A fitted model's guesses for known or invented materials (not first-principles results):

trigonal SrInCo8S16 (P3m1, no. 156); ML-r2SCAN; transverse sound velocity: 2.85 km s⁻¹
monoclinic Mg2(OH)I (P21/m, no. 11); ML-r²SCAN+rVV10; cohesive energy per atom: 3.58 eV/atom